Note: every value here is a machine-learned estimate of the named method's result; none was calculated or measured. Some random noise has been added.

Here the segregation energy (dopant energy at the best interface site minus that inside the semiconductor) for the boron-on-Si substitution at the plane of contact between Hf5Ge3 (Mn5Si3 type) and SiGe(001) (remark: an idealized interface) is given by surrogate r2SCAN as -0.9 eV.
According to surrogate HSE06, the association energy (positive if bound) for neutral pair from neutral constituents for a pair made of a Sr dopant on a Si site and a Ni dopant on a Ge site in zinc-blende Si0.5Ge0.5 (F-43m, alloy in an ordered configuration) equals about 1.3 eV.
In surrogate HSE06, the total binding energy (fully separated minus clustered, neutral charge states throughout) associated with the dopant-decorated vacancy BSnV in diamond-cubic germanium (Fd-3m) is 0.8 eV.
At the surrogate HSE06 level, the Eb (neutral pair from neutral constituents, energy released on pairing) for Re on Ge's site next to Zr on Ge's site in zinc-blende SiGe (F-43m, an ordered alloy) is 1.1 eV.
